Machine-learning estimates, not calculations

Crystal & Space group & Case & Method & Result \\
\hline
tetragonal SrTiO3 & I4/mcm & B on Sr's site next to Mg on Ti's site & ML-estimated hybrid DFT (HSE06) & pair binding energy for (B(Sr)-Mg(Ti))[-3] from B(Sr)[-1] + Mg(Ti)[-2] (isolated defects minus complex) 0.12 eV \\
wurtzite zinc(II) oxide & - & La–C complex (La(Zn)–C(O)) & ML-estimated hybrid DFT (HSE06) & pair binding energy for (C(O)-La(Zn))[+5] from C(O)[+4] + La(Zn)[+1] (isolated defects minus complex) -1.01 eV \\
ferroelectric orthorhombic hafnia & - & Zr–Lu complex (Zr(Hf)–Lu(Hf)) & ML-predicted hybrid DFT (HSE06) & pair binding energy for neutral defects (isolated defects minus complex) -0.01 eV \\
ordered ferroelectric Hf0.5Zr0.5O2 & Pc & Ar(i) migration, q=0 & estimated DFT (r2SCAN) & migration barrier 1.34 eV \\